Predictions of a model fitted to DFT (not simulated directly).

- C$_{6}$H$_{16}$GaNO (P2$_{1}$): ML-r2SCAN isotropic average of the lattice thermal conductivity tensor at 300 K without isotopic disorder (phonon Boltzmann equation, r2SCAN meta-GGA) 1.25 W m-1 K-1
- Sn$_{3}$MgTe$_{4}$ (I$\bar{4}$2m), temperature: 300: ML-r2SCAN isotropic average of the lattice thermal conductivity tensor at 300 K without isotopic disorder (phonon Boltzmann equation, r2SCAN meta-GGA) 0.94 W m-1 K-1
- LiBe3BO5 (C2/m): ML-r2SCAN isotropic average of the lattice thermal conductivity tensor at 300 K without isotopic disorder (phonon Boltzmann equation, r2SCAN meta-GGA) 36 W m-1 K-1
- Ca$_{2}$(VO$_{4}$)Cl (Pbcm), temp. 300 K: ML-r2SCAN lattice thermal conductivity κ$_{l}$ in the absence of isotopic disorder 2.10 W m-1 K-1
- Ca$_{2}$P$_{2}$O$_{7}$·2H$_{2}$O (P$\bar{1}$), temp. 300 K: ML-r2SCAN lattice thermal conductivity κ$_{l}$ in the absence of isotopic disorder 2.39 W m-1 K-1
- Pb$_{4}$HfGe$_{3}$O$_{12}$ (I4mm): ML-r2SCAN isotropic average of the lattice thermal conductivity tensor at 300 K without isotopic disorder (phonon Boltzmann equation, r2SCAN meta-GGA) 1.89 W m-1 K-1
- Gd2SiO5 (Cmc21), at 300 K: ML-r2SCAN lattice thermal conductivity κ$_{l}$ in the absence of isotopic disorder 3.11 W m-1 K-1
- Y$_{3}$Al$_{5}$O$_{12}$ (Ia$\bar{3}$d): ML-r2SCAN isotropic average of the lattice thermal conductivity tensor at 300 K without isotopic disorder (phonon Boltzmann equation, r2SCAN meta-GGA) 10.4 W m-1 K-1
- C$_{14}$H$_{8}$N$_{2}$S$_{2}$ (P2$_{1}$/c): ML-r²SCAN+rVV10 isotropic average of the lattice thermal conductivity tensor at 300 K without isotopic disorder (phonon Boltzmann equation, r2SCAN meta-GGA) 1.76 W m-1 K-1
- Bi$_{2}$SiTe$_{5}$ (P$\bar{1}$), temp. 300 K: ML-r²SCAN+rVV10 lattice thermal conductivity κ$_{l}$ in the absence of isotopic disorder 0.69 W m-1 K-1
- RbCdScTe3 (Cmcm), at 300 K: ML-r2SCAN lattice thermal conductivity κ$_{l}$ in the absence of isotopic disorder 0.90 W m-1 K-1
- Ag$_{2}$Te$_{2}$O$_{7}$H$_{2}$ (P2$_{1}$/c), temp. 300 K: ML-r²SCAN+U+rVV10 lattice thermal conductivity κ$_{l}$ in the absence of isotopic disorder 1.19 W m-1 K-1
- BAl$_{3}$P$_{4}$ (I$\bar{4}$2m), temperature: 300: ML-r²SCAN+rVV10 isotropic average of the lattice thermal conductivity tensor at 300 K without isotopic disorder (phonon Boltzmann equation, r2SCAN meta-GGA) 78 W m-1 K-1
- CuAl$_{3}$P$_{2}$Cd$_{2}$ (P$\bar{4}$m2), temp. 300 K: ML-r2SCAN lattice thermal conductivity κ$_{l}$ in the absence of isotopic disorder 2.97 W m-1 K-1
- Ba$_{5}$Al$_{3}$F$_{19}$ (I4/m), temp. 300 K: ML-r2SCAN lattice thermal conductivity κ$_{l}$ in the absence of isotopic disorder 1.13 W m-1 K-1
- Na$_{2}$TbHoF$_{8}$ (P1), temp. 300 K: ML-r2SCAN lattice thermal conductivity κ$_{l}$ in the absence of isotopic disorder 1.92 W m-1 K-1
- BeSiP2 (I-42d): ML-r2SCAN isotropic average of the lattice thermal conductivity tensor at 300 K without isotopic disorder (phonon Boltzmann equation, r2SCAN meta-GGA) 134 W m-1 K-1
- BaLa2ZnTe5 (C2221), temperature: 300: ML-r2SCAN isotropic average of the lattice thermal conductivity tensor at 300 K without isotopic disorder (phonon Boltzmann equation, r2SCAN meta-GGA) 0.65 W m-1 K-1
- K$_{3}$Li$_{7}$O$_{8}$ (P4$_{2}$/nmc): ML-r2SCAN isotropic average of the lattice thermal conductivity tensor at 300 K without isotopic disorder (phonon Boltzmann equation, r2SCAN meta-GGA) 2.30 W m-1 K-1
- Y$_{4}$Cr$_{2}$Ag$_{6}$Sn$_{3}$S$_{18}$ (Pmma), temp. 300 K: ML-r2SCAN lattice thermal conductivity κ$_{l}$ in the absence of isotopic disorder 1.04 W m-1 K-1
- ZrGeC$_{2}$ (Pna2$_{1}$): ML-r²SCAN+rVV10 isotropic average of the lattice thermal conductivity tensor at 300 K without isotopic disorder (phonon Boltzmann equation, r2SCAN meta-GGA) 20.9 W m-1 K-1
- Hf$_{2}$N$_{2}$S (I4/mmm): ML-r2SCAN isotropic average of the lattice thermal conductivity tensor at 300 K without isotopic disorder (phonon Boltzmann equation, r2SCAN meta-GGA) 18.0 W m-1 K-1
- BaSrCa$_{2}$Si$_{2}$ (C2/c): ML-r2SCAN isotropic average of the lattice thermal conductivity tensor at 300 K without isotopic disorder (phonon Boltzmann equation, r2SCAN meta-GGA) 1.33 W m-1 K-1
- TiVH12C7N3O10 (P-1), at 300 K: ML-r2SCAN lattice thermal conductivity κ$_{l}$ in the absence of isotopic disorder 1.70 W m-1 K-1